Estimates, from a fitted model

# ML-estimated band gap [electronvolts]; ML-estimated ion-clamped dielectric constant; ML-estimated characteristic Debye temperature [K]
ZrV1.25P0.75O7: 3.2, 3.5, 437
TmRbSe2: 3.2, 4.9, 221
MgAs0.1P1.9: 1.9, 7.0, 408
CsSn0.27Ge0.73Br3: 2.3, 5.0, 140
C7H5Cl6OSb0.8Cr0.2: 2.0, 3.2, 185
Li2ZnGe0.2Sn0.8Se4: 1.9, 5.4, 239
CsFe1.6Pd0.4S3: 0.78, 5.8, 196
orthorhombic SnCdSe3 (Pnma, No. 62): 1.3, 9, 187
Pb0.9Cu0.1Cl2: 3.0, 4.3, 154
LiSiVO: 0.62, 11, 565
CsF3Te5: 1.4, 7.5, 143
YI2: 1.4, 6.0, 147
HfW1.8Mo0.2O8: 3.9, 3.3, 313
AgErCdS3: 2.4, 6.2, 221
Bi1.53Sb0.47YO4Cl: 2.2, 5.3, 302
AuCuS4: 0.9, 10, 270
Cs2AgPS4 (P-1): 2.7, 3.9, 149
SnH5CI2.1Br0.9N2: 1.8, 3.9, 148
La0.45Nd2.55Mg0.5SiS7: 2.7, 6.3, 302
SnTl2Sb2O6: 2.7, 4.8, 210
Tl1.85K0.15SnAu2S4: 2.0, 7.3, 130
RbSe2O6: 3.8, 3.0, 229
Sr3Al3TaGe2O14: 5.2, 3.0, 463
MgP2: 2.1, 6.7, 412
PrNa3O4: 3.4, 3.2, 409
CuAl0.9Ga0.1Te2: 1.9, 7.7, 230
Ag3SI0.85Br0.15: 1.0, 6.5, 137
C20H6F12N2Cl0.12Se1.88: 2.8, 2.8, 209
Al2Ga0.02Ru0.98: 0.31, 20, 536
Rb2Te2Pd: 1.3, 6.5, 145
C4H10Se2Zn: 3.6, 3.2, 224
Cs2SeF6: 5.1, 2.2, 149